Estimates from a network trained on simulations (not calculations):

According to ML-HSE, bismuthyl nitrate (BiO(NO3)) (P-1, No. 2) has a predicted VBM–CBM gap of 4.1 eV.
At the ML-DD-RSH-CAM with spin-orbit coupling level, AgHg2AlSe4 (I-42m, No. 121) shows a predicted VBM–CBM gap of 1.2 eV.
According to ML-GW (G0W0@r2SCAN), dipotassium oxide (K2O) (Fm-3m, No. 225) has a predicted VBM–CBM gap of 4.0 eV.
According to ML-HSE, Sr3MnV2O8 (P21) has a predicted VBM–CBM gap of 1.9 eV.
According to ML-HSE, FrMgGaF6 (Imma, No. 74) has a predicted VBM–CBM gap of 8.0 eV.
According to ML-HSE06+D3, RbCuGe2Bi2S7 (P-3m1, No. 164) has a predicted VBM–CBM gap of 1.8 eV.
According to ML-HSE, CoOsO4 (C2/m, No. 12) has a predicted VBM–CBM gap of 1.3 eV.
At the ML-HSEsol level, YSe3O6 (P-1) shows a predicted VBM–CBM gap of 2.4 eV.